Rough figures, taken from calculations and perturbed at random

| compound | symmetry | case | method | remark | result |
|---|---|---|---|---|---|
| α-quartz SiO2 | - | Al substituting for Si paired with a Ga atom occupying a Si site | approximate HSE06 | the host may rearrange around Al_Si–Ga_Si(+1) | energy lowering upon pairing, Al_Si(+1) + Ga_Si(0) → Al_Si–Ga_Si(+1) 0.59 eV |
| LaAlO3 | - | Ag atom at an interstitial site in the +2 charge state, rhombohedral, unpaired electrons: 1 | approximate r2SCAN | - | hopping barrier for long-range diffusion (in all three dimensions) 1.81 eV |
| baddeleyite (ZrO2) | - | Al on Zr's site next to a vacancy of O | approximate HSE06 | - | binding energy of the pair in charge state +1 1.03 eV |
| α-Al2O3 | R-3c | nearest-neighbor pair of La replacing an Al atom and a C atom occupying an O site | approximate HSE06 | - | 0/-1 thermodynamic level (from VBM) 4.5 eV |
| diamond cubic Si | - | V_Si defect with the P-on-Si substitution as its nearest neighbour | approximate HSE06 | the host may rearrange around v_Si(-2) | binding energy (positive if they attract) (P_Si(+1) + v_Si(-2) → P_Si–v_Si(-1)) 0.78 eV |
| GaN | - | vacancy-assisted Y on Ga sites (with V_Ga), q = -3, wurtzite | approximate r2SCAN | - | hopping barrier for long-range diffusion (within the (0 0 1) plane) 2.15 eV |
| 4H-SiC | - | P at a site normally held by Si immediately neighbouring the C vacancy | approximate HSE06 | - | charge-neutral pair binding energy 1.67 eV |
| HfSiO4 | I41/amd | Au in interstitial configuration [-1], zircon-type | approximate r2SCAN | - | migration barrier (along [0 0 1]) 0.89 eV |